In place of calculations or measurements, all entries below give a machine-learned model's estimate of what the named method would yield. Some random noise has been added.

For a system consisting of Co at an interstitial site added to a vacant site bordered by one In in substitutional positions in germanium, the estimated HSE06 sequential binding energy (energy with which the preformed neutral cluster holds one further neutral interstitial) is about 2.9 eV.
Within estimated HSE06, the association energy (energy released on pairing, with all species neutral) for a complex of Fe at an interstitial site and Sc occupying one Si site at nearest-neighbour separation in SiGe comes to 1.5 eV.
The binding energy (cost of moving the two defects far apart, all species neutral) for W on the Ge sublattice in the first coordination shell of Pt at an interstitial site in germanium, according to estimated HSE06, is about 1.4 eV.
At the estimated HSE06 level, the pair binding energy for a defect pair in SiGe (F-43m) with B at an interstitial site next to Au at an interstitial site (remark: all defects neutral) is about 1.52 eV.
For one Sc atom in place of a host Si atom paired with a single Ga atom replacing Si at nearest-neighbour distance in SiGe, ordered as zinc blende (the real alloy is random), estimated HSE06 gives the binding energy (separated minus paired, all defects neutral) as 0.2 eV.
With estimated HSE06, the pair dissociation energy (energy needed to split the neutral pair into isolated neutral defects) for one Mo atom in an interstitial position immediately neighbouring Cd substituting for Si in Si is about 2.1 eV.
Based on estimated HSE06, the stepwise interstitial binding energy for Hf at an interstitial site bound to a single Be4V defect in Ge (Fd-3m) (remark: all defects neutral) is estimated at about 0.94 eV.
[estimated HSE06] The incremental binding energy (separate cluster and interstitial minus the combined complex, all neutral) for Si (Fd-3m) containing one Au atom in an interstitial position attached to the vacancy-dopant cluster Sb4V is 2.5 eV.
For a complex of the Zn_Si substitutional defect and one Y atom in place of a host Si atom at nearest-neighbour separation in SiGe, ordered as zinc blende (the real alloy is random) (remark: all defects neutral), estimated HSE06 gives the pairwise binding energy as 0.6 eV.
For interstitial Au with F at a site normally held by Si as its nearest neighbour in SiGe, ordered as zinc blende (the real alloy is random) (remark: all defects neutral), the defect-defect binding energy at the estimated HSE06 level of theory is 3.0 eV.
With estimated HSE06, the binding energy for the Mg_Si substitutional defect and the S interstitial on neighbouring sites in SiGe (F-43m) (remark: all defects neutral) is 1.4 eV.
The value we adopt for the estimated HSE06 sequential binding energy (energy with which the preformed neutral cluster holds one further neutral interstitial) of one Mo atom in an interstitial position trapped by a vacant site bordered by three As in substitutional positions in germanium is 2.6 eV.
Within the estimated HSE06 approximation, the stepwise interstitial binding energy for a single S4V defect in Si after capturing the Ti interstitial (remark: all defects neutral) takes the value 0.6 eV.
The estimated HSE06 number for the pair binding energy (neutral charge states, negative if unbound) of a complex of the Cd-on-Si substitution and an empty Si lattice site at nearest-neighbour separation in SiGe, ordered as zinc blende (the real alloy is random) is 2.16 eV.
For the dopant-decorated vacancy Sn2Se2V in Si, the estimated HSE06 full dissociation energy (cost of separating the cluster into a vacancy and individual dopants, all neutral) is 6.96 eV.
At the estimated HSE06 level, the vacancy-dopant cluster binding energy (amount by which the neutral cluster lies below all its isolated neutral parts) for a monovacancy with three Se and one Ga substituted in its first shell in germanium is 7.1 eV.
Estimated HSE06 neutral-pair binding energy (positive when the pair is more stable than its separate neutral parts) for the Ca_Si substitutional defect paired with the vanadium interstitial at nearest-neighbour distance in SiGe, ordered as zinc blende (the real alloy is random): about 2.1 eV.
